Machine-learning estimates, not calculations

When a La-for-Al substitution neighboring a Fe-for-Al substitution in α-Al$_2$O$_3$ (R$\bar{3}$c) is calculated with surrogate DFT-HSE06, the binding energy (positive if they attract) (Fe_Al(+1) + La_Al(0) → Fe_Al–La_Al(+1)) is 0.58 eV.

We ran ML-estimated DFT-HSE06 on a Zr-for-Ga substitution neighboring a W-for-Ga substitution in monoclinic Ga$_2$O$_3$ (remark: shallow levels aren't counted) and found that its transition level above valence band (+2/+1) is 3.17 eV.

When interstitial K next to interstitial Ni in hexagonal La2O3 (P-3m1) is calculated with ML-estimated DFT-HSE06, the binding energy (positive if they attract) (K_i(+1) + Ni_i(-1) → K_i–Ni_i(0)) is 0.31 eV.

We ran estimated DFT-HSE06 on vacancy-assisted diffusion of substitutional Mg on C sites in 4H-CSi (charge state -3) and found that its migration barrier is 4.02 eV.

We ran ML-estimated DFT-HSE06 on a Se-for-O substitution neighboring an In-for-Hf substitution in m-HfO$_2$ and found that its binding energy (positive if they attract) (Fermi level at the host's own trapped hole's level) is 1.27 eV.

We ran estimated DFT-HSE06 on Al on Ge's site next to Sc on Ge's site in rutile GeO2 (P42/mnm) (remark: shallow levels aren't counted) and found that its transition level below conduction band (+1/0) is 3.62 eV.

When In diffusing interstitially in garnet Al$_5$O$_{12}$Y$_3$ (charge state +3) is calculated with estimated DFT-HSE06, the migration barrier is 1.06 eV.

When an interstitial Fe atom neighboring Zn on a lattice site in diamond-cubic Ge is calculated with surrogate DFT-HSE06 (remark: shallow levels aren't counted), the transition level above valence band (0/-1) is 0.21 eV.

When a Sn-for-Al substitution neighboring a Be-for-Al substitution in wurtzite AlN is calculated with ML-DFT-HSE06, the binding energy (positive if they attract) (between neutral defects) is 4.39 eV.

When an interstitial N atom neighboring a W-for-Zr substitution in monoclinic O$_2$Zr is calculated with ML-estimated DFT-HSE06, the binding energy (positive if they attract) (W_Zr(-1) + N_i(-2) → W_Zr–N_i(-3)) is 0.17 eV.

When an O-site vacancy neighboring a Zr-for-Zn substitution in B4 OZn is calculated with ML-predicted DFT-HSE06 (remark: shallow levels aren't counted), the transition level above valence band (+4/+2) is 0.85 eV.

We ran ML-estimated DFT-HSE06 on Ti on Si's site next to Zn on Si's site in beta-Si3N4 (P63/m) (remark: shallow levels aren't counted) and found that its transition level above valence band (-2/-3) is 4.91 eV.

We ran surrogate DFT-HSE06 on a Si-for-S substitution neighboring a B-for-Zn substitution in sphalerite (SZn) and found that its binding energy (positive if they attract) (B_Zn(+1) + Si_S(-1) → B_Zn–Si_S(0)) is 1.37 eV.

When interstitial O neighboring an interstitial K atom in α-quartz O$_2$Si is calculated with estimated DFT-HSE06, the binding energy (positive if they attract) (K_i(+1) + O_i(-1) → K_i–O_i(0)) is 1.7 eV.

We ran estimated DFT-HSE06 on S on O's site next to Sc on In's site in bixbyite In2O3 (Ia-3) (remark: shallow levels aren't counted) and found that its transition level above valence band (+2/0) is 1.72 eV.

We ran ML-predicted DFT-HSE06 on Sr on Sc's site next to a vacancy of Sc in cubic Sc2O3 (Ia-3) (remark: shallow levels aren't counted) and found that its transition level above valence band (-2/-4) is 2.21 eV.

When a Zn-for-Ga substitution neighboring a Ge-for-Ga substitution in wurtzite GaN (P6$_3$mc) is calculated with ML-DFT-HSE06, the binding energy (positive if they attract) (Ge_Ga(+1) + Zn_Ga(-1) → Ge_Ga–Zn_Ga(0)) is 0.52 eV.

When an interstitial Li atom neighboring P on a lattice site in diamond (C) is calculated with ML-predicted DFT-HSE06 (remark: shallow levels aren't counted), the transition level above valence band (+2/0) is 2.85 eV.

We ran ML-estimated DFT-HSE06 on Br on S's site next to Y on Mo's site in 2H-MoS2 (P63/mmc) (remark: shallow levels aren't counted) and found that its transition level above valence band (0/-1) is 0.29 eV.

We ran surrogate DFT-HSE06 on I on O's site next to Sr on Ti's site in tetragonal SrTiO3 (I4/mcm) and found that its binding energy (positive if they attract) (Fermi level at the conduction band's bottom) is 0.31 eV.

When a S-for-O substitution neighboring a Na-for-Ti substitution in rutile (O$_2$Ti) is calculated with ML-estimated DFT-HSE06, the binding energy (positive if they attract) (Fermi level at the host's own trapped hole's level) is 1.3 eV.

We ran surrogate DFT-HSE06 on an interstitial Cl atom neighboring a Sn-for-In substitution in zinc-blende InP (F$\bar{4}$3m) and found that its binding energy (positive if they attract) (Sn_In(+1) + Cl_i(+1) → Sn_In–Cl_i(+2)) is -0.28 eV.

We ran estimated DFT-HSE06 on interstitial C next to interstitial Na in rhombohedral LaAlO3 (R-3c) and found that its binding energy (positive if they attract) (C_i(-1) + Na_i(+1) → C_i–Na_i(0)) is 0.53 eV.

When a Sn-for-Zn substitution neighboring an Al-for-Zn substitution in GaInO$_4$Zn (P2/m) (compositionally ordered alloy) is calculated with ML-predicted DFT-HSE06, the binding energy (positive if they attract) (Fermi level at mid-gap) is -0.61 eV.